Estimated by a model fitted to DFT

formula & symmetry & case & functional & remark & result \\
\hline
cubic In2O3 & - & pair made of the Li interstitial and a C dopant on an O site (Li_i–C_O) & ML-estimated HSE06 hybrid DFT & shallow levels aren't counted & transition level above valence band (+7/+5) 1.1 eV \\
Si2N2O & Cmc21 & Cl on N's site next to interstitial Cl & surrogate HSE06 hybrid DFT & shallow levels aren't counted & transition level above valence band (-1/-3) 6.47 eV \\
alpha-quartz SiO2 & P3221 & pair made of the C interstitial and a Sn dopant on a Si site (C_i–Sn_Si) & ML-predicted HSE06 hybrid DFT & shallow levels aren't counted & transition level above valence band (+2/+1) 2.08 eV \\
hexagonal GaN & - & pair made of a Na dopant on a Ga site and a Ba dopant on a Ga site (Na_Ga–Ba_Ga) & ML-estimated HSE06 hybrid DFT & shallow levels aren't counted & transition level above valence band (+1/0) 0.75 eV \\
h-BN & P63/mmc & Be on B's site next to Li on B's site & ML-estimated HSE06 hybrid DFT & shallow levels aren't counted & transition level above valence band (+1/0) 0.76 eV \\
zinc-blende GaP & F-43m & In on Ga's site next to a vacancy of P & ML-HSE06 hybrid DFT & shallow levels aren't counted & transition level above valence band (-2/-3) 2.12 eV \\
wurtzite AlN & P63mc & Hf on Al's site next to Na on Al's site & estimated HSE06 hybrid DFT & shallow levels aren't counted & transition level above valence band (0/-1) 1.25 eV \\
InGaZnO4 & P2/m & As on In's site next to B on Zn's site, an ordered alloy & ML-predicted HSE06 hybrid DFT & shallow levels aren't counted & transition level above valence band (+3/+1) 2.23 eV \\